FrRb<sub>3</sub>K<sub>2</sub>I<sub>6</sub> in C2/m by ML-r2SCAN => r2SCAN E<sub>g</sub> w/o SOC 4.4 eV
Rb<sub>3</sub>Y<sub>2</sub>BiO<sub>6</sub> in C2/m by ML-r2SCAN => r2SCAN E<sub>g</sub> w/o SOC 3.5 eV
CsGaPH in P3m1 by ML-r2SCAN => r2SCAN E<sub>g</sub> w/o SOC 1.9 eV
Rb3BN2 in C2/c by ML-r2SCAN => r2SCAN E<sub>g</sub> w/o SOC 2.0 eV
LiAlCd2Te2Se2 in I-42m by ML-r2SCAN => r2SCAN E<sub>g</sub> w/o SOC 1.9 eV
C<sub>22</sub>H<sub>26</sub>Br<sub>2</sub>V<sub>2</sub>O<sub>2</sub> in P-1 by ML-r2SCAN => r2SCAN E<sub>g</sub> w/o SOC 2.2 eV
C<sub>9</sub>H<sub>9</sub>ClN<sub>4</sub>O in P-1 by ML-r2SCAN => r2SCAN E<sub>g</sub> w/o SOC 3.0 eV
C22H26I2N2O2 in P-1 by ML-r2SCAN => r2SCAN E<sub>g</sub> w/o SOC 2.3 eV